These calculated values have been blurred a little, so none is exact

{"formula": "zircon-type ZrSiO4", "case": "Y–Y complex (Y_{Zr}–Y_{Zr})", "xc": "approximate hybrid DFT (HSE06)", "association energy (Y_{Zr}′ + Y_{Zr}^{×} ⇌ (Y_{Zr}-Y_{Zr})′, energy cost of separating the pair) [eV]": 0.47}